Machine-learning estimates for materials that may not exist (not calculations)

MgP$_2$Zn$_2$ (P$\bar{3}$m1, #164), at 300 K by ML-DFT (r2SCAN) → isotopically pure lattice thermal conductivity 3.4 W/(m K)
AlHfNbO$_6$ (P2$_1$/c, #14), at 300 K by ML-DFT (r2SCAN) → isotopically pure lattice thermal conductivity 5.4 W/(m K)
MgCoO2 (P21/m), at 300 K by ML-r2SCAN+U → isotopically pure lattice thermal conductivity 16.5 W/(m K)
Si7BPC4 (C2/m), temperature: 300 by ML-DFT (r2SCAN) → mean lattice thermal conductivity with one isotope of each element at 300 K by the Boltzmann equation in r2SCAN 129 W/(m K)
KBiN2S6 (I212121), at 300 K by ML-DFT (r2SCAN) → isotopically pure lattice thermal conductivity 0.43 W/(m K)
Ag$_2$BiInS$_4$ (P2$_1$/c, #14), at 300 K by ML-DFT (r2SCAN) → isotopically pure lattice thermal conductivity 0.52 W/(m K)
AlFrSe$_2$ (C2/c, #15) by ML-DFT (r2SCAN) → mean lattice thermal conductivity with one isotope of each element at 300 K by the Boltzmann equation in r2SCAN 0.90 W/(m K)
Ca$_3$S$_2$Se (Cc, #9), at 300 K by ML-DFT (r2SCAN) → isotopically pure lattice thermal conductivity 4.1 W/(m K)
BaCuPS$_4$ (I$\bar{4}$, #82), at 300 K by ML-r2SCAN+rVV10 → isotopically pure lattice thermal conductivity 0.74 W/(m K)
LiO$_3$Sb (R3c, #161) by ML-DFT (r2SCAN) → mean lattice thermal conductivity with one isotope of each element at 300 K by the Boltzmann equation in r2SCAN 17.3 W/(m K)
I$_4$K$_2$Nd$_2$O$_6$SeTe (Pm, #6), temperature: 300 by ML-DFT (r2SCAN) → mean lattice thermal conductivity with one isotope of each element at 300 K by the Boltzmann equation in r2SCAN 0.44 W/(m K)
MgO$_6$TiW (P4$_2$nm, #102), at 300 K by ML-DFT (r2SCAN) → isotopically pure lattice thermal conductivity 5.4 W/(m K)